Surrogate-model predictions

{"formula": "zinc-blende SiGe", "sg": "F-43m", "case": "Sb on the Si site beside La in place of one Ge atom, an ordered alloy", "xc": "ML-HSE06", "binding energy (positive if they attract) (La_Ge(-1) + Sb_Si(+1) → La_Ge–Sb_Si(0)) [eV]": 0.56}
{"formula": "monoclinic ZrO2", "case": "Ag on Zr's site next to Sr on Zr's site", "xc": "ML-predicted HSE06", "binding energy for Ag_Zr(-3) + Sr_Zr(-2) → Ag_Zr–Sr_Zr(-5) [eV]": -0.79}
{"formula": "2H-MoS2", "sg": "P63/mmc", "case": "C_Mo-Li_i complex", "xc": "estimated HSE06", "energy gain upon C_Mo(-2) + Li_i(+1) → C_Mo–Li_i(-1) [eV]": 1.49}
{"formula": "zinc-blende GaAs", "case": "F_i defect with one Ta atom in place of a host Ga atom as its nearest neighbour", "xc": "surrogate HSE06", "binding energy (positive if they attract) (Ta_Ga(0) + F_i(-1) → Ta_Ga–F_i(-1)) [eV]": 0.39}